Within ML-r2SCAN with HSE06's shift, amorphous Sr₀.₄₁Zr₀.₃₈Ti₀.₂₁O₁.₅₉ (remark: a learned potential made the glass; this method failed a lab check) is found to have an estimated Tauc gap of 4.75 eV.

amorphous La₀.₃₆Mg₀.₃₅B₀.₂₉O₁.₃₂₅ was studied in ML-r2SCAN with HSE06's shift (remark: a learned potential made the glass; this method failed a lab check), where its estimated Tauc gap equals 5.77 eV.

Within ML-r2SCAN with HSE06's shift, amorphous Al₀.₆₂Ge₀.₂W₀.₁₈O₁.₈₇ (remark: a learned potential made the glass; this method failed a lab check) is found to have an estimated Tauc gap of 4.49 eV.

Within ML-r2SCAN with HSE06's shift, amorphous La₀.₅₆Al₀.₂₃Nb₀.₂₁O₁.₇₁ (remark: a learned potential made the glass; this method failed a lab check) is found to have an estimated Tauc gap of 4.80 eV.

amorphous Ge₂₈Se₄₈Te₂₄ was studied in ML-r2SCAN with HSE06's shift (remark: a learned potential made the glass; this method failed a lab check), where its estimated Tauc gap equals 1.14 eV.

amorphous In₁₃Sb₃Te₈₄ was studied in ML-r2SCAN with HSE06's shift (remark: a learned potential made the glass; this method failed a lab check), where its estimated Tauc gap equals 0.60 eV.

Within ML-r2SCAN with HSE06's shift, amorphous Si₀.₅Ta₀.₄La₀.₁O₂.₁₅ (remark: a learned potential made the glass; this method failed a lab check) is found to have an estimated Tauc gap of 5.17 eV.

Within ML-r2SCAN with HSE06's shift, amorphous S₁₃Si₃₁Te₅₆ (remark: a learned potential made the glass; this method failed a lab check) is found to have an estimated Tauc gap of 1.21 eV.

amorphous As₂₇Ge₁₉S₁₂Te₄₂ was studied in ML-r2SCAN with HSE06's shift (remark: a learned potential made the glass; this method failed a lab check), where its estimated Tauc gap equals 0.76 eV.

amorphous Hf₀.₄₄Zr₀.₃₃Pb₀.₂₃O₁.₇₇ was studied in ML-r2SCAN with HSE06's shift (remark: a learned potential made the glass; this method failed a lab check), where its estimated Tauc gap equals 3.93 eV.

amorphous Si₀.₄₁Ti₀.₃₇Ge₀.₂₂O₂ was studied in ML-r2SCAN with HSE06's shift (remark: a learned potential made the glass; this method failed a lab check), where its estimated Tauc gap equals 4.67 eV.

Within ML-r2SCAN with HSE06's shift, amorphous La₀.₅₅Si₀.₄₅OxNy (N/(N+O) = 0.42) (remark: a learned potential made the glass; this method failed a lab check) is found to have an estimated Tauc gap of 3.81 eV.